Machine-learning estimates, not calculations

Task: estimate the ML-estimated HSE06 result for a single Ga atom replacing O as a nearest neighbour of W substituting for Al in θ-Al2O3.
Answer: binding energy (positive if they attract) (Ga_O(+3) + W_Al(+2) → Ga_O–W_Al(+5)) -1.42 eV

Q: What does estimated HSE06 give for a Cr interstitial next to a Cu atom at an interstitial site in monoclinic ZrO2 (P21/c)?
A: The binding energy at E_F = the host's own trapped hole's level is -1.11 eV.

Q: What does ML-HSE06 give for the S_Si-Li_i complex in Si-I?
A: The E_B (neutral) is 0.78 eV.

Task: estimate the ML-predicted HSE06 result for the Br_N-Be_i complex in cubic BN.
Answer: pair binding energy (Br_N(0) + Be_i(0) → Br_N–Be_i(0)) 0.89 eV

Q: What does ML-estimated HSE06 give for the 1NN complex of the Mo-on-Sc substitution with an interstitial Fe atom in bixbyite Sc2O3?
A: The pair binding energy at total charge -1 is 0.98 eV.

Task: estimate the estimated HSE06 result for the As_Si-Cr_i complex in zinc-blende SiGe (an ordered alloy).
Answer: binding energy (positive if they attract) (As_Si(+1) + Cr_i(+1) → As_Si–Cr_i(+2)) -0.24 eV

Task: estimate the ML-estimated HSE06 result for the nearest-neighbour pair of the Cu interstitial and interstitial F in monoclinic HfO2.
Answer: binding energy when E_F lies at mid-gap 0.64 eV

Q: What does estimated HSE06 give for a C_i interstitial beside gold substituting for silicon in 4H-SiC?
A: The pair binding energy at total charge 0 is 2.92 eV.

Q: What does ML-predicted HSE06 give for the Be_Ge-P_Ge complex in α-quartz GeO2 (P3121)?
A: The neutral-state association energy is 4.25 eV.

Q: What does ML-estimated HSE06 give for Fe on Al's site next to Ni on Al's site in wurtzite AlN?
A: The defect-pair binding energy for Fe_Al(0) + Ni_Al(0) → Fe_Al–Ni_Al(0) is 0.23 eV.

Q: What does surrogate HSE06 give for a complex of substitutional copper on the oxygen sublattice and a Cr_i interstitial in cuprite Cu2O?
A: The binding energy with pair and constituents neutral is 1.52 eV.

Task: estimate the ML-estimated HSE06 result for Ga in place of one P atom next to substitutional K on the In sublattice in zinc-blende InP.
Answer: Fermi-level-dependent binding energy at the conduction band's bottom -0.46 eV

Q: What does ML-predicted HSE06 give for Li at an interstitial site immediately neighbouring S substituting for O in cassiterite (SnO2)?
A: The binding energy (positive if they attract) (S_O(+4) + Li_i(+1) → S_O–Li_i(+5)) is -0.88 eV.

Q: What does ML-predicted HSE06 give for substitutional Li on the Hf site in the first coordination shell of one Na atom in place of a host Zr atom in Hf0.5Zr0.5O2 in hafnia's polar orthorhombic form, with Hf and Zr in alternate (001) planes?
A: The binding energy of the +1 complex is 1.52 eV.

Task: estimate the ML-HSE06 result for the V_Mg-Cu_i complex in rock-salt MgO.
Answer: binding energy (positive if they attract) (v_Mg(-2) + Cu_i(+2) → v_Mg–Cu_i(0)) 3.52 eV

Task: estimate the ML-HSE06 result for the nearest-neighbour pair of B substituting for Si and one As atom in place of a host Si atom in α-quartz SiO2.
Answer: association energy for As_Si(+1) + B_Si(0) → As_Si–B_Si(+1) 0.28 eV

Q: What does estimated HSE06 give for a complex of O substituting for N and P substituting for Ga in wurtzite GaN?
A: The equilibrium binding energy at mid-gap is -1.45 eV.

Q: What does estimated HSE06 give for the Al_Y-Be_Y complex in bixbyite Y2O3?
A: The binding energy at E_F = the conduction band's bottom is 0.21 eV.

Q: What does estimated HSE06 give for Sb on In's site next to Sn on In's site in bixbyite In2O3?
A: The energy lowering upon pairing, Sb_In(+2) + Sn_In(+1) → Sb_In–Sn_In(+3) is -0.7 eV.

Q: What does estimated HSE06 give for the Re_Ga-Sn_Ga pair in β-Ga2O3 (C2/m)?
A: The charge-conserving binding energy for Re_Ga(+2) + Sn_Ga(+1) → Re_Ga–Sn_Ga(+3) is -0.67 eV.

Task: estimate the ML-predicted HSE06 result for Ag in place of one Ga atom paired with an O atom occupying an As site in zinc-blende GaAs (F-43m).
Answer: binding energy evaluated at the valence band's top 1 eV

Task: estimate the surrogate HSE06 result for the Zn_Si substitutional defect and substitutional Zn on the Si site side by side in β-Si3N4.
Answer: energy gain upon Zn_Si(0) + Zn_Si(0) → Zn_Si–Zn_Si(0) 0.76 eV

Q: What does surrogate HSE06 give for Na at a site normally held by La directly beside an interstitial O atom in hexagonal La2O3 (P-3m1)?
A: The binding energy of the pair in charge state 0 is 0.94 eV.

Task: estimate the ML-predicted HSE06 result for one Al atom in place of a host Ti atom next to the Y_Sr substitutional defect in antiferrodistortive SrTiO3.
Answer: charge-neutral pair binding energy 2.95 eV

Q: What does ML-HSE06 give for the B_C-F_C complex in cubic diamond (C)?
A: The reaction energy gain for B_C(-1) + F_C(0) → B_C–F_C(-1) is 1.95 eV.

Q: What does surrogate HSE06 give for an extra Cu atom between lattice sites as a nearest neighbour of an empty Si lattice site in sinoite (Si2N2O)?
A: The association energy for v_Si(-2) + Cu_i(+1) → v_Si–Cu_i(-1) is 4.29 eV.

Q: What does surrogate HSE06 give for the nearest-neighbour pair of one Zn atom in place of a host Ga atom and Sn at a site normally held by Ga in zinc-blende GaSb (F-43m)?
A: The energy lowering upon pairing, Sn_Ga(+1) + Zn_Ga(-1) → Sn_Ga–Zn_Ga(0) is 0.22 eV.

Q: What does ML-estimated HSE06 give for the Ge_Ga-Nb_In pair in CuAu-I ordered InGaAs2 (P-4m2) (an ordered alloy)?
A: The pair binding energy (Ge_Ga(+1) + Nb_In(0) → Ge_Ga–Nb_In(+1)) is 0.04 eV.

Task: estimate the ML-HSE06 result for Mn at an interstitial site with one Si atom in place of a host Al atom as its nearest neighbour in zinc-blende AlAs.
Answer: binding energy of the +1 complex 0.13 eV